ML-HSE06+SOC gives the GaAs₁₋ₓSbₓ (x = 0.1875)/In₀.₁₈₇₅Ga₀.₈₁₂₅As₀.₇₅P₀.₂₅ heterojunction on a (001) In₀.₃₁₂₅Al₀.₆₈₇₅As substrate a predicted band gap Eg of the first layer of 0.80 eV.